Estimates, from a fitted model

For each compound: ML-estimated band gap [electron volts]; ML-estimated shear modulus μ [gigapascals]; ML-estimated atomic volume [Å³]
Zn2SnTe4 is 1.06 17.9 31.1
RbSmTe2 is 2.21 17.1 38.0
Si0.48Ge0.52 is 1.04 60 21.3
FeSb(TeO3)3 is 2.61 30.0 14.35
Ca5Ti4O13 is 3.39 94 11.56
Cs6Pr2HCl13 is 6.33 7.3 35.1
CaW0.8Mo0.2O4 (I4_1/a) is 4.51 36.7 13.05
Rb2MgP2O7 is 7.28 26.8 15.04